Surrogate-model predictions

Formula; Theory; Remark; Result
film of cubic CaS(100) on rhombohedral La4Ti3O12(10-14); ML-estimated r2SCAN+rVV10; -; work per unit area to separate the interface into two free surfaces 0.73 J/m²
film of hexagonal Ti2AlC(0001) on bcc Cs(110); ML-estimated r2SCAN+rVV10; -; work per unit area to separate the interface into two free surfaces 0.71 J/m²
film of cubic TmMg(100) on cubic RbI(100); ML-estimated r2SCAN+rVV10; this method failed a lab check: work of separation; work per unit area to separate the interface into two free surfaces 0.45 J/m²
Fm-3m ScS(100) on Pm-3m TiRe(111); ML-estimated r2SCAN+rVV10; -; work per unit area to separate the interface into two free surfaces 2.84 J/m²
film of hexagonal LaCu2(0001) on orthorhombic TiSi(001); ML-estimated r2SCAN+rVV10; -; work per unit area to separate the interface into two free surfaces 2.85 J/m²
film of TaN(10-11) [P-6m2] on hexagonal ScTe(10-10); ML-estimated r2SCAN+rVV10; -; work per unit area to separate the interface into two free surfaces 1.79 J/m²
CuPd(110) deposited on CaTiO3(001) (orthorhombic perovskite type); ML-estimated r2SCAN+rVV10; this method failed a lab check: a work of adhesion's change between two substrates; reversible work per unit area to separate the interface into two free surfaces 1.17 J/m²
film of hexagonal Mg(10-11) on D019 Ti3Al(10-10); ML-estimated r2SCAN+rVV10; -; work per unit area to separate the interface into two free surfaces 2.48 J/m²
film of hexagonal Ta2AlC(0001) on cubic LaPt2(111); ML-estimated r2SCAN+rVV10; -; work per unit area to separate the interface into two free surfaces 3.75 J/m²
film of rhombohedral Sb(0001) on rutile-type IrO2(110); ML-estimated r2SCAN+rVV10; -; work per unit area to separate the interface into two free surfaces 1.24 J/m²
film of cubic FeNi3(100) on orthorhombic TiSi(110); ML-estimated r2SCAN+rVV10; -; work per unit area to separate the interface into two free surfaces 4.44 J/m²
film of hexagonal PtSb(10-11) on 1T-PtTe2(0001); ML-estimated r2SCAN+rVV10; -; work per unit area to separate the interface into two free surfaces 0.96 J/m²
film of cubic NdB6(111) on P-AuBr(001); ML-estimated r2SCAN+rVV10; this method failed a lab check: work of separation; work per unit area to separate the interface into two free surfaces 0.42 J/m²
film of B2 YbIn(100) on cubic SrS(100); ML-estimated r2SCAN+rVV10; this method failed a lab check: work of separation; work per unit area to separate the interface into two free surfaces 0.7 J/m²
film of MAX-phase Zr2InN(0001) on hexagonal TiSe(10-10); ML-estimated r2SCAN+rVV10; -; work per unit area to separate the interface into two free surfaces 2.51 J/m²
film of hexagonal Zr(0001) on trigonal BaMg2P2(0001); ML-estimated r2SCAN+rVV10; this method failed a lab check: work of separation; work per unit area to separate the interface into two free surfaces 1.64 J/m²
Pm-3m SmRh(110) on P213 RhSi(110); ML-estimated r2SCAN+rVV10; -; work per unit area to separate the interface into two free surfaces 3.21 J/m²
film of cubic La(100) on monoclinic Ba2TiO4(001); ML-estimated r2SCAN+rVV10; this method failed a lab check: work of separation; work per unit area to separate the interface into two free surfaces 1.09 J/m²
film of hexagonal Cr2AlC(0001) on bcc Cr(100); ML-estimated r2SCAN+rVV10; -; work per unit area to separate the interface into two free surfaces 4.26 J/m²
film of cubic LaSb(100) on TiSi2(010) [Cmcm]; ML-estimated r2SCAN+rVV10; -; work per unit area to separate the interface into two free surfaces 1.7 J/m²
Pm-3m HfRu(110) on F-43m TiCoSb(110); ML-estimated r2SCAN+rVV10; this method failed a lab check: work of separation; work per unit area to separate the interface into two free surfaces 3.63 J/m²
film of cubic BAs(110) on orthorhombic LaInO3(001); ML-estimated r2SCAN+rVV10; -; work per unit area to separate the interface into two free surfaces 2.09 J/m²
film of cubic BaMoO3(110) on MAX-phase Zr2InN(0001); ML-estimated r2SCAN+rVV10; -; work per unit area to separate the interface into two free surfaces 3 J/m²
film of tetragonal MoO2(101) on tetragonal RbAgO(110); ML-estimated r2SCAN+rVV10; this method failed a lab check: work of separation; work per unit area to separate the interface into two free surfaces 1.22 J/m²
film of cubic NiAl(110) on tetragonal AlInP2(112) [zincblende (110)]; ML-estimated r2SCAN+rVV10; this method failed a lab check: work of separation; work per unit area to separate the interface into two free surfaces 1.57 J/m²
film of tetragonal Hf2Ge(112) on cubic TiIr3(111); ML-estimated r2SCAN+rVV10; -; work per unit area to separate the interface into two free surfaces 4.69 J/m²
film of chalcopyrite-type ZnSnSb2(101) on zircon-type CaCrO4(100); ML-estimated r2SCAN+rVV10; -; work per unit area to separate the interface into two free surfaces 0.53 J/m²
film of monoclinic CuAl(001) on cubic YSb(100); ML-estimated r2SCAN+rVV10; -; work per unit area to separate the interface into two free surfaces 1.6 J/m²
film of B2 TbZn(100) on cubic GaAs(100); ML-estimated r2SCAN+rVV10; this method failed a lab check: work of separation; work per unit area to separate the interface into two free surfaces 3.01 J/m²
P21/c Ba3P14(010) on Fm-3m NaF(100); ML-estimated r2SCAN+rVV10; -; work per unit area to separate the interface into two free surfaces 0.2 J/m²
film of bct In(110) on hexagonal YSi2(10-10); ML-estimated r2SCAN+rVV10; -; work per unit area to separate the interface into two free surfaces 1.21 J/m²
film of hexagonal LaZn5(10-10) on orthorhombic Bi2SiO5(100); ML-estimated r2SCAN+rVV10; this method failed a lab check: work of separation; work per unit area to separate the interface into two free surfaces 2.43 J/m²